Approximate values from a learned model for possibly hypothetical materials

[ML-DFT-r2SCAN] monoclinic In5Po2W3Br5O15 (space group P21/c): r2SCAN E_g w/o SOC = 1.42 eV
[ML-DFT-r2SCAN] Rb3Na3Cd2Si3Te11 (space group Pm-3m): r2SCAN E_g w/o SOC = 1.17 eV